rhombohedral Ba$_3$(AsO$_4$)$_2$ (barium orthoarsenate) in R$\bar{3}$m, (01$\bar{1}$2) slab, from the bulk band edges by ML-r²SCAN => IP 6.20 eV